Machine-learning estimates, not calculations

estimated r2SCAN+rVV10 run on AlP(110) on top of ZnIn2Se4(100) finished: ideal work of separation (W_sep) = 0.69 J/m^2